Compound & Symmetry & System & Theory & Remark & Result \\
\hline
Se$_{64}$In$_{23}$Ge$_{13}$ glass & - & - & ML-r²SCAN+rVV10 & a learned potential made the glass & density 5.01 g/cc \\
cubic BaNbO$_{3}$ (110) deposited on cubic ScPtSb (110) & - & - & ML-r²SCAN+rVV10 & this method failed a lab check & ideal work of separation (W$_{sep}$) 1.59 J/m^2 \\
As3 In1 O6 & R-3 & nitrogen on the oxygen site & ML-hybrid DFT (HSE06) & further charges may be stable & E(1−/0) - E$_{VBM}$ 1.26 eV \\
Ge1 Nb2 Pd1(111) surface & Fm-3m & - & ML-DFT (r2SCAN) & - & electron work function 4.43 eV \\
Cr (100)/1L-MoS$_{2}$ contact & - & - & ML-r²SCAN+rVV10 & - & energy per unit area to separate the interface into unrelaxed slabs 3.39 J/m^2 \\
C2 Mo1 Zr1 & P4/nbm & - & ML-DFT (r2SCAN) & - & bulk resistivity at room temperature 59 μΩ·cm \\
rock salt GdAs(210) surface & - & - & ML-r²SCAN+rVV10 & - & electron work function 3.87 eV \\
Fe3 Hf4 Pd1(102) surface & Pmmm & - & ML-DFT (r2SCAN) & - & electron work function 3.94 eV \\